Neural-network predictions for possibly hypothetical materials (not calculations)

Compound	Theory	Remark	n-type SBH [eV]
monolayer SnS on HfN(100)	ML-r²SCAN+rVV10 with HSE06 band edges	this method failed a lab check	0.5
Ru(0001)/1L PdSe2	ML-r²SCAN+rVV10 with HSE06 band edges	this method failed a lab check	1.1
Co(10-10)/1L SnSe2	ML-r²SCAN+rVV10 with HSE06 band edges	this method failed a lab check	0.3
Ir(111)/1L h-BN	ML-r²SCAN+rVV10 with HSE06 band edges	this method failed a lab check	3.8
monolayer h-BN on TiN(100)	ML-r²SCAN+rVV10 with HSE06 band edges	this method failed a lab check	1.3
monolayer α-In2Se3 (octahedral In down) on Sb(0001)	ML-r²SCAN+rVV10 with HSE06 band edges	this method failed a lab check	-0.4
Pt3Sn(111)/1L PtTe2	ML-r²SCAN+rVV10 with HSE06 band edges	this method failed a lab check	0.9
Sn(101)/1L arsenene	ML-r²SCAN+rVV10 with HSE06 band edges	this method failed a lab check	0.7